SrMg2Sn2O7 (I4/mmm) by ML-r2SCAN → formation energy from the elements -2.42 eV atom⁻¹
Ge67As23Si10 glass by ML-r2SCAN+rVV10 (remark: a learned potential made the glass) → mass density (ρ) 5.02 g/cm3